Estimates, from a fitted model

For each compound: ML-estimated formation enthalpy [eV/atom]; ML-estimated atomic volume [Å³]; ML-estimated thermal conductivity κ [W/(cm K)]
Y4Al3V9O33 -2.9 12.8 0.0409
CsAgSe -0.8 33 0.0059
Ba4Eu3Cu2F21 -3.7 14.6 0.0166
F12In3La -3.2 13.5 0.0164
RbAsO2F2 -2.1 17.0 0.0143
Pt0.97S1.8Se0.2 -0.37 18.6 0.270
Na3AuTe2 -0.79 29 0.0088
Sm2SeS2 -2.4 25 0.0259